Estimates, from a fitted model

# ML-estimated volume per atom [Å³]; ML-estimated Young's modulus [GPa]; ML-estimated formation enthalpy [eV per atom]; ML-estimated polycrystalline bulk modulus [GPa]; ML-estimated Debye temperature [K]
Er$_{2}$MnIn, 23.7 90 -0.36 68 217
ZrH2Pb6IF2, 22.7 41 -0.75 41 133
K3InS3, 29.9 26 -1.29 22 209
NiCu$_{3}$Te$_{4}$, 21.9 50 -0.16 42 200
Ti2AlNi2Sb, 16.16 180 -0.65 130 441
Eu$_{2}$Rb$_{3}$Pd$_{4}$Br$_{13}$, 31.8 20 -1.46 18 130
H$_{14}$I$_{2}$N$_{2}$Cl$_{4}$O$_{5}$, 13.22 16 -0.72 14 210
lanthanum fluoride molybdate (LaMoO$_{4}$F), 14.62 90 -3.00 75 326
BaMgP$_{3}$N$_{5}$O$_{2}$, 12.22 170 -1.57 100 567
Cd$_{2}$Ce$_{3}$P$_{6}$ (C2/m), 22.7 100 -1.05 75 283
KPH$_{6}$NO$_{4}$F, 10.53 30 -1.50 23 353
Ce$_{3}$Al$_{4}$Sn$_{4}$, 24.3 100 -0.58 67 266
ZnAsSO$_{3}$F$_{7}$, 13.53 32 -2.08 24 260
GdTm$_{3}$, 30.6 67 -0.10 43 185
zirconium(IV) bromide (ZrBr$_{4}$), 33.3 16 -1.58 11 127
LaCrIr$_{4}$, 16.82 200 -0.43 210 239